Rough figures, taken from calculations and perturbed at random

approximate HSE06 predicts that Y occupying one Zr site paired with the Ga-on-Hf substitution at nearest-neighbour distance in HfZrO4 [Pc] (an ordered alloy) (remark: the host may rearrange around Ga_Hf–Y_Zr(+1)) has a transition level below conduction band (+1/0) of 4.88 eV.

approximate HSE06 gives interstitial F beside a Zn atom occupying a Si site in diamond cubic Si a charge transition level (0/-1) below the conduction band minimum of 0.05 eV.

approximate r2SCAN gives interstitial Br atoms carrying total charge -1 in ZnS (zinc-blende) a rate-limiting migration barrier (in all three dimensions) of 0.45 eV.

approximate HSE06 gives substitutional N on the S site next to one N atom in place of a host S atom in bulk 2H-MoS2 a binding energy (positive if they attract) (N_S(0) + N_S(0) → N_S–N_S(0)) of 0.4 eV.

approximate HSE06 gives Cu vacancy in Cu2O [Pn-3m] (remark: the host may rearrange around v_Cu(0)) a 0/-1 level relative to the VBM of -0.09 eV.

approximate HSE06 predicts that Pd atom at an interstitial site, q = +2 in hafnon, HfSiO4 has a long-range migration barrier (along [0 0 1]) of 1.46 eV.

approximate HSE06 gives a nearest-neighbor pair of phosphorus replacing a selenium atom and molybdenum at a tungsten site in 2H-WSe2 [P63/mmc] a binding energy (positive if they attract) (Mo_W(0) + P_Se(-1) → Mo_W–P_Se(-1)) of 0.25 eV.

approximate HSE06 predicts that As substituting for Si next to S in place of one C atom in 4H-SiC has a E(+2/+1) − E_VBM of 0.9 eV.

approximate HSE06 gives an extra, interstitial N atom in monoclinic HfO2 [P21/c] (remark: N_i can rearrange into a lower defect) a 0/-1 ionization level above the VBM of 2.26 eV.

approximate HSE06 gives magnesium substituting for titanium paired with a H_i interstitial in rutile TiO2 (remark: sensitive to the host's soft mode) a E_B (neutral) of 2.5 eV.

approximate r2SCAN predicts that B atom at an interstitial site in TiSi2 [Fddd] (C54) has a long-range migration barrier (along [1 1 0]) of 1.35 eV.

approximate HSE06 predicts that a complex of As replacing a Si atom and Mg substituting for Si in α-quartz SiO2 [P3221] (remark: As_Si–Mg_Si(-3) has rearranged away from the named sites; the host may rearrange around As_Si–Mg_Si(-3); As_Si–Mg_Si(-3) may not be converged) has a thermodynamic charge transition level (-1/-3) from the valence band of 6.99 eV.

approximate HSE06 gives Y on Ge's site in quartz-type GeO2 (remark: Y_Ge can rearrange into a lower defect; the host may rearrange around Y_Ge(+1); the host may rearrange around Y_Ge(+2); a lower state of Y_Ge(+2) may be missing) a +2/+1 level relative to the VBM of 0.35 eV.

approximate HSE06 predicts that Sc on the Ga sublattice in the first coordination shell of S occupying one N site in hexagonal GaN has a binding energy, neutral complex from neutral partners of -0.03 eV.

approximate HSE06 predicts that the -1 state of Au(i) in rhombohedral LaAlO3 has an energy barrier for diffusion (excluding formation) (within the (1 -1 2) plane) of 0.96 eV.

approximate r2SCAN predicts that the +2 state of diffusing C interstitials in ZnSe (zinc-blende) has a kinetic barrier to long-range diffusion (in all three dimensions) of 0.35 eV.

approximate HSE06 predicts that substitutional N on the O site with the H interstitial as its nearest neighbour in α-Al2O3 [R-3c] (remark: N_O–H_i(+4) may not be converged; the host may rearrange around N_O–H_i(+4)) has a charge transition level (+4/+2) below the conduction band minimum of 7.75 eV.

approximate HSE06 predicts that the nearest-neighbour configuration of Ca occupying one Zr site and Al substituting for Zr in monoclinic ZrO2 (remark: the host may rearrange around Al_Zr–Ca_Zr(0); the host may rearrange around Al_Zr–Ca_Zr(-1)) has a thermodynamic charge transition level (0/-1) from the valence band of 1.22 eV.

approximate HSE06 predicts that Be in place of one Ga atom next to a missing In atom in CuAu-I ordered InGaAs2 (an ordered alloy) (remark: Be_Ga–v_In(-3) can rearrange into a lower defect; Be_Ga–v_In can rearrange into a lower defect; at or just beyond a band edge in HSE06) has a (-2/-3) level measured from the valence band maximum of 0.5 eV.

approximate HSE06 gives H at an interstitial site next to a single N atom replacing O in wurtzite ZnO (remark: N_O–H_i(+4) may not be converged) a transition level above valence band (+4/+1) of -0.21 eV.

approximate HSE06 predicts that a missing In atom beside Zn on the Ga site in crystalline InGaZnO4, with Ga and Zn ordered in rows (remark: Zn_Ga–v_In(-4) can rearrange into a lower defect; Zn_Ga–v_In(-4) may not be converged; Zn_Ga–v_In can rearrange into a lower defect) has a transition level for -3/-4 relative to the VBM of 1.7 eV.

approximate HSE06 gives F on O's site next to interstitial H in rutile SnO2 [P42/mnm] a stabilization energy of the pair in F_O(+1) + H_i(+1) → F_O–H_i(+2) of -0.1 eV.

approximate HSE06 predicts that Ge at a site normally held by La adjacent to O at an interstitial site in hexagonal La2O3 (remark: the host may rearrange around Ge_La–O_i(-3); some electrons of Ge_La–O_i(-5) may be the host's own; the host may rearrange around Ge_La–O_i(-5)) has a location of ε(-3/-5) above the valence band edge of 4.64 eV.

approximate HSE06 predicts that the Ga monovacancy and Zn substituting for Ga side by side in zinc-blende GaSb [F-43m] has a fixed-charge binding energy for Zn_Ga(-1) + v_Ga(-3) → Zn_Ga–v_Ga(-4) of -1.11 eV.

approximate HSE06 gives Mg on Ti's site next to Sc on Ti's site in tetragonal SrTiO3 [I4/mcm] (remark: sensitive to the host's soft mode; the perfect host can distort, which the reference lacks) a binding energy (positive if they attract) (Mg_Ti(-2) + Sc_Ti(-1) → Mg_Ti–Sc_Ti(-3)) of -0.26 eV.

approximate HSE06 predicts that a nearest-neighbor pair of the As vacancy and a C_As substitution in zinc-blende BAs (remark: C_As–v_As(-1) can rearrange into a lower defect; v_As(0) can rearrange into a lower defect) has a binding energy for C_As(-1) + v_As(0) → C_As–v_As(-1) of 0.84 eV.

approximate HSE06 predicts that a nearest-neighbor pair of N at an O site and substitutional F on the O sublattice in bixbyite In2O3 [Ia-3] has a binding energy (positive if they attract) (F_O(+1) + N_O(0) → F_O–N_O(+1)) of -0.31 eV.

approximate HSE06 predicts that fluorine substituting for oxygen paired with a hydrogen interstitial in wurtzite BeO (remark: some electrons of F_O–H_i(-4) may be the host's own; F_O–H_i(-4) may not be converged) has a -2/-4 thermodynamic level (from VBM) of 8.92 eV.

approximate r2SCAN gives migration of interstitial C in AlAs [F-43m] (zinc-blende, charge 0, unpaired electrons: 2) (remark: The search reached its limit of time before it had tried every likely hop, so a lower path is likelier than usual; If the spin changes on the way, to 0 unpaired electrons, the barrier in r2SCAN could be as low as 0.93 eV; If the spin changes on the way, to 0 unpaired electrons, the barrier in HSE06 could be as low as 0.80 eV) a long-range migration barrier (in all three dimensions) of 1.48 eV.

approximate HSE06 predicts that a nearest-neighbor pair of a V_Cd vacancy and substitutional fluorine on the tellurium sublattice in zinc-blende CdTe has a +1/-1 thermodynamic level below the CBM of 0.95 eV.

approximate HSE06 gives a complex of the O_i defect and the H interstitial at nearest-neighbour separation in β-Si3N4 [P63/m] a neutral complex dissociation energy of 3.24 eV.

approximate HSE06 predicts that the +2 state of the interstitial Ta atom in bixbyite Y2O3 (unpaired electrons: 3) (remark: If the spin changes on the way, to 1 unpaired electrons, the barrier in r2SCAN could be as low as 2.12 eV; If the spin changes on the way, to 1 unpaired electrons, the barrier in HSE06 could be as low as 2.26 eV) has a long-range migration barrier (in all three dimensions) of 2.45 eV.